Pb(001) on SrHfO3(001) (orthorhombic perovskite structure) / ML-r2SCAN+rVV10 (remark: this method failed a lab check) / W_sep 0.55 J/m2
Cu(111) on Ga2O3(100) (β-gallia structure) / ML-r2SCAN+rVV10 (remark: this method failed a lab check) / W_sep 0.79 J/m2
K(110) on MgF2(101) (rutile structure) / ML-r2SCAN+rVV10 (remark: this method failed a lab check) / W_sep 0.32 J/m2
Mg(0001) on Mg2SiO4(100) (olivine structure) / ML-r2SCAN+rVV10 (remark: this method failed a lab check) / W_sep 0.78 J/m2
K(110) on Nb2O5(100) (B-type pentoxide structure) / ML-r2SCAN+rVV10 (remark: this method failed a lab check) / W_sep 1.08 J/m2
Cu(111) on IrSi(010) (MnP structure) / ML-r2SCAN+rVV10 (remark: this method failed a lab check) / W_sep 3.45 J/m2
Cd(0001) on HfO2(101) (tetragonal zirconia structure) / ML-r2SCAN+rVV10 (remark: this method failed a lab check) / W_sep 0.51 J/m2
Ce(111) on Ni2Si(101) (Co2Si structure) / ML-r2SCAN+rVV10 (remark: this method failed a lab check) / W_sep 3.63 J/m2
Pt3Sn(111) on Ti-ended Ti2SnC(0001) (211 MAX structure) / ML-r2SCAN+rVV10 (remark: this method failed a lab check) / W_sep 5.06 J/m2
Na(110) on MgF2(110) (rutile structure) / ML-r2SCAN+rVV10 (remark: this method failed a lab check) / W_sep 0.48 J/m2
Na(110) on HfSiO4(101) (zircon structure) / ML-r2SCAN+rVV10 (remark: this method failed a lab check) / W_sep 1.07 J/m2
In(101) on LaScO3(001) (orthorhombic perovskite structure) / ML-r2SCAN+rVV10 (remark: this method failed a lab check) / W_sep 0.75 J/m2
Pb(111) on TaB(111) (CrB structure) / ML-r2SCAN+rVV10 (remark: this method failed a lab check) / W_sep 1.82 J/m2
Bi(0001) on CaF2(111) (fluorite structure) / ML-r2SCAN+rVV10 (remark: this method failed a lab check) / W_sep 0.20 J/m2
Pd(111) on CaTiO3(001) (orthorhombic perovskite structure) / ML-r2SCAN+rVV10 (remark: this method failed a lab check) / W_sep 1.13 J/m2
Ni(111) on La2O3(0001) (A-type sesquioxide structure) / ML-r2SCAN+rVV10 (remark: this method failed a lab check) / W_sep 1.32 J/m2
Mg(0001) on Ta-terminated TaN(0001) (tungsten carbide structure) / ML-r2SCAN+rVV10 (remark: this method failed a lab check) / W_sep 3.06 J/m2
Bi(0001) on CeO2(111) (fluorite structure) / ML-r2SCAN+rVV10 (remark: this method failed a lab check) / W_sep 0.38 J/m2
Bi(0001) on BaWO4(101) (scheelite structure) / ML-r2SCAN+rVV10 (remark: this method failed a lab check) / W_sep 0.24 J/m2
Ru(0001) on CoSi(001) (FeSi structure) / ML-r2SCAN+rVV10 (remark: this method failed a lab check) / W_sep 4.39 J/m2
Cu(111) on TiSi(001) (FeB structure) / ML-r2SCAN+rVV10 (remark: this method failed a lab check) / W_sep 3.00 J/m2
Pb(001) on SrF2(111) (fluorite structure) / ML-r2SCAN+rVV10 (remark: this method failed a lab check) / W_sep 0.26 J/m2
Na(110) on BeAl2O4(101) (olivine structure) / ML-r2SCAN+rVV10 (remark: this method failed a lab check) / W_sep 0.94 J/m2
Os(0001) on VSi2(11−21) (C40 structure) / ML-r2SCAN+rVV10 (remark: this method failed a lab check) / W_sep 4.76 J/m2